Estimated by a model fitted to DFT

| crystal | theory | remark | work of separation per unit area [J/m2] |
|---|---|---|---|
| Pm-3m NiAl(110) on Pmmn RuB2(100) | surrogate r2SCAN+rVV10 | - | 3.73 |
| tetragonal tungsten disilicide (001) deposited on MAX-phase Ti₂GaN(0001) | surrogate r2SCAN+rVV10 | - | 4.77 |
| cubic cobalt monosilicide (100) deposited on tetragonal zirconium trialuminide (001) | surrogate r2SCAN+rVV10 | - | 3.04 |
| Pu2C3-type yttrium sesquicarbide (100) deposited on tetragonal Pd₄Se(001) | surrogate r2SCAN+rVV10 | - | 3.41 |
| P-3m1 Ni2In3(10-10) on P4/nmm AcOCl(001) | surrogate r2SCAN+rVV10 | this method failed a lab check: work of separation | 0.36 |
| hexagonal niobium nitride (101̄0) deposited on orthorhombic Nb₅B₆(010) | surrogate r2SCAN+rVV10 | - | 3.93 |
| cubic iridium(100) deposited on monoclinic zirconium tritelluride (101̄) | surrogate r2SCAN+rVV10 | - | 2.77 |
| P63/mmc Cr2AlC(0001) on Fd-3m TiW(100) [bcc (100)] | surrogate r2SCAN+rVV10 | - | 4.68 |
| β-Mo₂N(001) deposited on tetragonal manganese aluminum (001) | surrogate r2SCAN+rVV10 | - | 3.52 |
| orthorhombic MgTe₂O₅(001) deposited on pyrochlore calcium pyroniobate (110) | surrogate r2SCAN+rVV10 | - | 0.52 |
| β-NaN₃(112̄0) deposited on tetragonal NiSi₃P₄(100) | surrogate r2SCAN+rVV10 | - | 0.2 |
| monoclinic hafnium triselenide (001) deposited on cubic sodium sulfide (110) | surrogate r2SCAN+rVV10 | - | 0.34 |